1. Cd (10-10)/single-layer ZrS2 junction: ML-r2SCAN+rVV10 with HSE06 band edges (remark: this method failed a lab check) n-type SBH 0.29 eV
2. Au (100)/single-layer GeS junction: ML-r2SCAN+rVV10 with HSE06 band edges (remark: this method failed a lab check) n-type SBH 1.09 eV
3. PdBi2/single-layer SnS junction: ML-r2SCAN+rVV10 with HSE06 band edges (remark: this method failed a lab check) n-type SBH 0.79 eV
4. CuZn (110)/single-layer ZrNCl junction: ML-r2SCAN+rVV10 with HSE06 band edges (remark: this method failed a lab check) n-type SBH 0.26 eV
5. monolayer α-In2Se3 (tetrahedral In down) on NbSe2: ML-r2SCAN+rVV10 with HSE06 band edges (remark: this method failed a lab check) n-type SBH 1.34 eV
6. Os (10-10)/single-layer PtS2 junction: ML-r2SCAN+rVV10 with HSE06 band edges (remark: this method failed a lab check) n-type SBH 1.52 eV
7. ZrSiS/single-layer PbI2 junction: ML-r2SCAN+rVV10 with HSE06 band edges (remark: this method failed a lab check) n-type SBH 0.59 eV
8. monolayer SnO on Sb(0001): ML-r2SCAN+rVV10 with HSE06 band edges (remark: this method failed a lab check) n-type SBH 1.86 eV
9. Sn (101)/single-layer PbI2 junction: ML-r2SCAN+rVV10 with HSE06 band edges (remark: this method failed a lab check) n-type SBH -0.08 eV
10. TiS2/single-layer BiOCl junction: ML-r2SCAN+rVV10 with HSE06 band edges (remark: this method failed a lab check) n-type SBH 1.27 eV
11. Pt (110)/single-layer HfSe2 junction: ML-r2SCAN+rVV10 with HSE06 band edges (remark: this method failed a lab check) n-type SBH 0.45 eV
12. monolayer TiS3 on Pt3Sn(111): ML-r2SCAN+rVV10 with HSE06 band edges (remark: this method failed a lab check) n-type SBH 0.21 eV
13. monolayer BiOBr on PdBi2: ML-r2SCAN+rVV10 with HSE06 band edges (remark: this method failed a lab check) n-type SBH -0.44 eV
14. monolayer ZrSe2 on Ta(110): ML-r2SCAN+rVV10 with HSE06 band edges (remark: this method failed a lab check) n-type SBH 0.41 eV
15. Rh (100)/single-layer phosphorene junction: ML-r2SCAN+rVV10 with HSE06 band edges (remark: this method failed a lab check) n-type SBH 0.38 eV
16. monolayer ZrSe3 on AuIn2(111): ML-r2SCAN+rVV10 with HSE06 band edges (remark: this method failed a lab check) n-type SBH 0.35 eV